orthorhombic CaCl2(010) on top of orthorhombic CaZrO3(100)
functional: ML-r2SCAN+rVV10 with HSE06 band edges
valence offset (film less substrate): 0.0 eV